Machine-learning estimates, not calculations

surrogate DFT-HSE06 run on baddeleyite-type HfO₂, complex formed by silicon on the hafnium site and bromine on the oxygen site (remark: shallow levels aren't counted) finished: (−1/+1) level relative to the valence band maximum = 4.82 eV